Cd2Cu2In (C2/c) by ML-DFT-r2SCAN -> imaginary part of the interband dielectric function at 1.5 eV 36
Mn6 Nb1 Ti1 (P4/mmm) by ML-DFT-r2SCAN -> imaginary part of the interband dielectric function at 1.5 eV 26
Zr48IrSi15 (P1) by ML-DFT-r2SCAN -> imaginary part of the interband dielectric function at 1.5 eV 29
Al3 As2 Co1 Hf2 Zr1 (Pmm2) by ML-DFT-r2SCAN -> imaginary part of the interband dielectric function at 1.5 eV 25
Au2 In2 Ir1 (R-3m) by ML-DFT-r2SCAN -> imaginary part of the interband dielectric function at 1.5 eV 19
In1 La5 Se2 Te9 Y6 (P312) by ML-r2SCAN+rVV10 -> imaginary part of the interband dielectric function at 1.5 eV 6
As3 Ga2 Sn1 (P-3m1) by ML-r2SCAN+rVV10 -> imaginary part of the interband dielectric function at 1.5 eV 12
Ga4 Mg1 Pt3 Rb2 (P-4m2) by ML-DFT-r2SCAN -> imaginary part of the interband dielectric function at 1.5 eV 18
ScB4 (P4/mbm) by ML-DFT-r2SCAN -> imaginary part of the interband dielectric function at 1.5 eV 12
Au7 Cd1 (I4/mmm) by ML-DFT-r2SCAN -> imaginary part of the interband dielectric function at 1.5 eV 3.3
Sr5 Ta4 (C2/m) by ML-DFT-r2SCAN -> imaginary part of the interband dielectric function at 1.5 eV 17
Ag1 B1 Pd2 (R3m) by ML-DFT-r2SCAN -> imaginary part of the interband dielectric function at 1.5 eV 16
Mg6 Sc5 Y1 (Immm) by ML-DFT-r2SCAN -> imaginary part of the interband dielectric function at 1.5 eV 24
Ir1 La2 Ni2 (Immm) by ML-DFT-r2SCAN -> imaginary part of the interband dielectric function at 1.5 eV 28
C1 Hf1 Se1 V1 (P-3m1) by ML-DFT-r2SCAN -> imaginary part of the interband dielectric function at 1.5 eV 20
Ag6 Fe3 Pt5 Rh2 Ta1 (P3m1) by ML-DFT-r2SCAN -> imaginary part of the interband dielectric function at 1.5 eV 31
Au1 Ga2 Pd2 (P4/mbm) by ML-DFT-r2SCAN -> imaginary part of the interband dielectric function at 1.5 eV 16
Ag2 Ca1 La9 (I41/amd) by ML-DFT-r2SCAN -> imaginary part of the interband dielectric function at 1.5 eV 32
Ca3 Cu4 Hg2 (C2/m) by ML-DFT-r2SCAN -> imaginary part of the interband dielectric function at 1.5 eV 16
La4Rh2Ni (I-42d) by ML-DFT-r2SCAN -> imaginary part of the interband dielectric function at 1.5 eV 31
Al2 In1 Nb1 (C2/m) by ML-DFT-r2SCAN -> imaginary part of the interband dielectric function at 1.5 eV 25
TmSIn (P-62m) by ML-DFT-r2SCAN -> imaginary part of the interband dielectric function at 1.5 eV 18
Co2Ir5Ge (Amm2) by ML-DFT-r2SCAN -> imaginary part of the interband dielectric function at 1.5 eV 48
Pd2 Sc1 Zn4 (P42/mnm) by ML-DFT-r2SCAN -> imaginary part of the interband dielectric function at 1.5 eV 22